ML estimates for real and hypothetical materials:

[ML-r²SCAN+rVV10 and r²SCAN] cubic ordered In0.875Ga0.125As (F-43m, #216): peak electromechanical coupling k² of the shear thickness mode = 0.1 %